A fitted model's guesses for possibly hypothetical materials:

At the ML-r²SCAN+rVV10 level, K3La2BiS6 (space group C2/m, No. 12) (at T = 300 K) shows an isotopically pure lattice thermal conductivity of 1.87 W/(m K).
According to ML-DFT (r2SCAN), Zr4MnAl2Ga2 (space group C2/m, No. 12) has a bulk modulus of 108 GPa.
According to ML-r²SCAN+rVV10, K6In4Os5F35 (space group Cm, No. 8) has an estimated band gap of 0.36 eV.
At the ML-hybrid DFT (HSE06) level, melt-quenched amorphous Si-Al-Ta-Y-O (cation ratio Si:Al:Ta:Y = 32:32:27:9) (remark: a learned potential made the glass) shows an estimated gap with tail states of 5.09 eV.
According to ML-DFT (r2SCAN), the (001) surface of Tb4Lu8Pd6Rh3 (space group C2/m) has an adsorption energy of H by r2SCAN of -0.87 eV.
At the ML-DFT (r2SCAN) level, melt-quenched amorphous arsenic-tellurium-sulfur (36 at.% As, 9 at.% Te and 55 at.% S) (remark: a learned potential made the glass) shows a static dielectric constant of 10.6.
At the ML-r²SCAN+rVV10 with HSE06 band edges level, Pd(111) on BaSO4(100) (baryte structure) shows an electron barrier of 3.97 eV.
According to ML-DFT (r2SCAN), the O_Rh + Rh_O antisite pair in RhHf7O16 (space group P1, No. 1) (charge: 0) has an energy to exchange two nearby atoms of 6.92 eV.
At the ML-r²SCAN+rVV10 level, a BaGe2Te5(1 1 1) slab (space group Fd-3m, No. 227) shows an ionization potential of 4.95 eV.
According to ML-r²SCAN+rVV10, the Co(0001)–ZrSiO4(101) (zircon type) interface (remark: this method failed a lab check) has a work of separation of 1.33 J/m².
According to ML-DFT (r2SCAN), ordered Ba0.125Sr0.625Ca0.25 (space group Pbam, No. 55) has a shear modulus of 6.2 GPa.
At the ML-DFT (r2SCAN) level, a neutral vacancy on the N sublattice in Sr6MgFe2SiN14 (space group P4/n, No. 85) (in the nitrogen-rich limit) shows a formation energy of 0.11 eV.
At the ML model of a dielectric-dependent hybrid + spin-orbit coupling level, the junction between La0.5Y0.5Al0.5In0.5O3 and AgTaO3 (substrate: KTaO3(001)) (remark: this method failed a lab check) shows an electron barrier from the first layer into the second of -2.20 eV.
At the ML-DFT (r2SCAN) level, ScZrNiRu (space group Pmmm, No. 47) shows a plasma frequency of 5.04 eV.
According to ML-r²SCAN+rVV10 with HSE06 band edges, 1L GeS supported on As(01-12) (remark: this method failed a lab check) has an electron barrier of 1.30 eV.
According to ML-DFT (r2SCAN), a GdRu4Sn4Sb2(0 0 1) slab (space group I-42m, No. 121) has a work function of 4.31 eV.